| Formula | Symmetry | System | Functional | Result |
|---|---|---|---|---|
| YNbAl9Cu6 | P-6m2 | - | ML-r²SCAN | reflectance (633 nm) 59.4 % |
| Au4CaSc3 | P4/mmm | - | ML-r²SCAN | rms Fermi velocity 5.93 ×10⁵ m/s |
| Hg3Al2S6 | R-3m | at 300 K | ML-r²SCAN | isochoric heat capacity 1.56 MJ/(m³ K) |
| Ni2S3Te | Pm | - | ML-r²SCAN | longitudinal sound speed 4.66 km/s |
| CrMn2S | I-4 | - | ML-r²SCAN | absorption of a small sphere in water (400 to 700 nm) 14.0 μm²/μm³ |
| Zn12In | I4/mmm | - | ML-r²SCAN | reflectance (dip in reflectance) 81.0 % |
| Al15MnO32Zn8 | C2/m | - | ML-r2SCAN shifted to the HSE06 gap | Abbe number 49.4 |
| GaNO2Pb2 | P21/m | - | ML-r2SCAN+rVV10 | net magnetic moment 0.000 μB per atom |